Estimates for ideal, clean interfaces

We ran surrogate r²SCAN+rVV10 on W2C(111) grown on YZn(100) and found that its interface separation energy is 3.81 J/m^2.
When Bi2Ir2O7(100) grown on TiS3(001) is calculated with surrogate r²SCAN+rVV10 (remark: this method failed a lab check: work of separation), the interface separation energy is 0.63 J/m^2.
When I4/mmm TiGa3(101) on I4/mmm WSi2(110) is calculated with surrogate r²SCAN+rVV10, the interface separation energy is 3.18 J/m^2.
We ran surrogate r²SCAN+rVV10 on Nb5Ge3(110) grown on ScB12(110) and found that its interface separation energy is 4.71 J/m^2.